Calculated results with some random noise added

4H-carborundum, P_Si–P_Si complex by approximate HSE06 => binding energy (positive if they attract) (P_Si(+1) + P_Si(+1) + e⁻ → P_Si–P_Si(+1)) -0.26 eV
wurtzite AlN [P63mc], Ca on Al's site next to Zr on Al's site by approximate HSE06 => binding energy (positive if they attract) (Ca_Al(-1) + Zr_Al(0) → Ca_Al–Zr_Al(-1)) 0.23 eV